# ML estimates for real and hypothetical materials (not calculations)

Mn3Co2CuSn3 (P-6m2) by ML-r2SCAN => elastic stiffness constant C44 43.5 GPa